Rough figures, taken from calculations and perturbed at random

Formula; Space group; System; Theory; Remark; Result
monoclinic HfO2; P21/c; Mg on Hf's site next to Sn on Hf's site; approximate HSE06; -; pairing energy (positive means attraction) for (Mg_Hf-Sn_Hf)^2- from Mg_Hf^2- + Sn_Hf^0 0.35 eV
ordered Hf0.5Zr0.5O2; Pc, No. 7; defect pair of a lanthanum dopant on a zirconium site and a tantalum dopant on a hafnium site, compositionally ordered alloy; approximate HSE06; -; pairing energy (positive means attraction) for (La_Zr-Ta_Hf)^1+ from La_Zr^0 + Ta_Hf^1+ 0.63 eV
monoclinic ZrO2; P21/c; Ga on Zr's site next to Ge on Zr's site; approximate HSE06; -; pairing energy (positive means attraction) for neutral pair from neutral constituents 0.08 eV
wurtzite GaN; P63mc; F on N's site next to Fe on Ga's site; approximate HSE06; -; pairing energy (positive means attraction) for (F_N-Fe_Ga)^2+ from F_N^2+ + Fe_Ga^0 -0.35 eV
diamond cubic Si; Fd-3m; Au on Si's site next to Bi on Si's site; approximate HSE06; -; pairing energy (positive means attraction) for neutral pair from neutral constituents 1.35 eV
α-quartz O2Si; P3_221, No. 154; defect pair of a tin dopant on a silicon site and a silicon vacancy; approximate HSE06; "Sn_Si–v_Si(0) may not be converged; Sn_Si–v_Si can rearrange into a lower defect"; pairing energy (positive means attraction) for (Sn_Si-V_Si)^0 from Sn_Si^0 + V_Si^0 1.59 eV
C; Fd-3m; Mg on C's site next to O on C's site; approximate HSE06; -; pairing energy (positive means attraction) for (Mg_C-O_C)^2- from Mg_C^2- + O_C^0 4.85 eV
β-N4Si3; -; defect pair of a phosphorus dopant on a silicon site and a phosphorus dopant on a silicon site; approximate HSE06; "P_Si–P_Si(-6) may not be converged; some electrons of P_Si–P_Si(-6) may be the host's own; some electrons of P_Si(-3) may be the host's own"; pairing energy (positive means attraction) for (P_Si-P_Si)^6- from P_Si^3- + P_Si^3- -1.81 eV